Calculated results with some random noise added

Within approximate hybrid DFT (HSE06), a tantalum substitutional on hafnium adjacent to a calcium substitutional on hafnium in monoclinic HfO2 (P2_1/c, #14) is found to have a transition level ε(2-/3-) measured from the VBM of 5.21 eV.